Estimates for ideal, clean interfaces

Compound	Theory	Interface separation energy [J m-2]
Ba4Ta2O9(0001)/boron subphosphide (0001)	surrogate r2SCAN+rVV10	0.5
aluminum arsenide (110)/strontium bismuth tantalate (100)	surrogate r2SCAN+rVV10	1.4